Formula  Symmetry  Case  Method  Remark  Result
Mg5Zn2Ni2Pt3  P-1  -  ML-r2SCAN meta-GGA  -  plasma frequency 4.66 eV
Sr5Ge3 on InGaP2(110)  -  -  ML-r2SCAN with HSE06 band edges  this method failed a lab check  electron barrier 0.82 eV
In0.875Ga0.125As0.4375P0.5625/In0.8125Ga0.1875As on InAs(001)  -  -  ML-HSE06 + SOC  this method failed a lab check  electron barrier from the first layer into the second -0.25 eV
Zn0.375Mg0.625S0.1875Te0.8125–CdS0.25Se0.6875Te0.0625 heterointerface, (001) orientation, at the in-plane lattice constant of ZnTe  -  -  ML-HSE06 + SOC  this method failed a lab check  electron barrier from the first layer into the second -1.32 eV
glassy Al0.24Ge0.31Sb0.1Te0.35  -  -  ML-r2SCAN+rVV10  a learned potential made the glass  density 5.04 g/cm³
Li2CaBr4  Pnma  (101) surface  ML-r2SCAN+rVV10  -  ionization potential 7.00 eV
La2Ni4O9  Ama2  -  ML-r2SCAN meta-GGA  -  formation energy -1.94 eV per atom
dolomite-type MgSn(BO3)2  -  Si_{O}  ML-HSE06 hybrid DFT  further charges may be stable  transition level above valence band (0/-1) 4.48 eV
Pbam Ru5Si3(110) on Cmcm BaPdS2(110)  -  -  ML-r2SCAN+rVV10 with HSE06 band edges  this method failed a lab check  electron barrier 0.04 eV
Ta4MoIr5  P4/mmm  -  ML-r2SCAN meta-GGA  -  estimated band gap 0.00 eV
β-Ga1.25Al0.75O3–β-In0.25Al0.75GaO3 heterointerface, (010) orientation, at the in-plane lattice constant of β-Al0.5In0.5GaO3  -  -  an ML model of a dielectric-dependent hybrid + SOC  this method failed a lab check  electron barrier from the first layer into the second -0.19 eV
glassy Zr0.65Bi0.35O1.82  -  -  ML-r2SCAN meta-GGA  a learned potential made the glass  static dielectric constant 25.5
NiTi on amorphous HfO2  -  -  ML-r2SCAN meta-GGA  a learned potential made the glass; this method failed a lab check  effective work function 3.66 eV
film of KCl(100) on SrTiO3(110)  -  -  ML-r2SCAN+rVV10  this method failed a lab check  work of separation 0.38 J/m²
RbPbYBr6  Pm  -  ML-r2SCAN+rVV10  -  formation energy -1.76 eV per atom
Eu5Te2As6  Pbam  -  ML-HSE06 hybrid DFT  -  estimated band gap 0.00 eV